Machine-learning estimates, not calculations

Task: estimate the surrogate HSE06 result for Se on Si's site next to interstitial K in Si-I.
Answer: binding energy at E_F = mid-gap 0.2 eV

Task: estimate the ML-predicted HSE06 result for one O atom in an interstitial position immediately neighbouring interstitial Na in HfO2 (Pca21).
Answer: binding energy (positive if they attract) (Na_i(+1) + O_i(-2) → Na_i–O_i(-1)) 0.75 eV

Task: estimate the ML-predicted HSE06 result for substitutional bismuth on the silicon sublattice next to a chlorine interstitial in 4H-SiC (P63mc).
Answer: binding energy of the pair in charge state -2 0.25 eV